crystal, method, remark, work of separation per unit area [J/m²]
tetragonal TiSb2(110) with a bixbyite Gd2O3(110) overlayer, ML-r2SCAN+rVV10, this method failed a lab check, 1.29
I4/mcm Mo5Si3(101) on Pnma Sr3GeO(010), ML-r2SCAN+rVV10, this method failed a lab check, 1.82
orthorhombic GeAsSe(001) with a hexagonal Ti2GaC(0001) overlayer, ML-r2SCAN+rVV10, this method failed a lab check, 2.99
monoclinic Te2O5(001) with a Pu2C3-type Y2C3(110) overlayer, ML-r2SCAN+rVV10, this method failed a lab check, 4.03